Crystal & Symmetry & Case & Method & Ionisation energy [eV] \\
\hline
GaSr$_{3}$N$_{3}$ & P6$_{3}$/m & (0001)-oriented surface, from the bulk band edges & ML-HSE06 & 4.03 \\
AgKSe & P4/nmm & (001)-oriented surface, from the bulk band edges & ML-HSE06 & 2.79 \\
Sn$_{2}$Be$_{2}$SbP$_{3}$ & C2 & (001)-oriented surface, from the bulk band edges & ML-r2SCAN & 4.54 \\
AlMnNaF$_{6}$ & P$\bar{3}$1c & (0001)-oriented surface, from the bulk band edges & ML-r²SCAN+U+rVV10 & 5.74 \\
SnCr$_{2}$Nb$_{2}$ZrO$_{12}$ & P1 & (101)-oriented surface, from the bulk band edges & ML-r²SCAN+U & 6.56 \\
calcium magnesium oxide (CaMgO$_{2}$) & Pnma & (101)-oriented surface, from the bulk band edges & ML-HSE06 & 5.05 \\
mercury selenide (HgSe) & C2/c & (311)-oriented surface, from the bulk band edges & ML-HSE06 & 5.94 \\
ZnAgAsO$_{4}$ & I$\bar{4}$ & (001)-oriented surface, from the bulk band edges & ML-r2SCAN & 7.01 \\
LiSHfN & Pnma & (100)-oriented surface, from the bulk band edges & ML-r2SCAN & 4.90 \\
spinel Sc$_{2}$ZnSe$_{4}$ & - & (111)-oriented surface, from the bulk band edges & ML-r²SCAN+rVV10 & 4.84 \\
CdSb$_{2}$ & Pna2$_{1}$ & (010)-oriented surface, from the bulk band edges & ML-r2SCAN & 4.69 \\
Y$_{3}$Ge$_{6}$N$_{11}$ & P4bm & (110)-oriented surface, from the bulk band edges & ML-HSE06 & 5.02 \\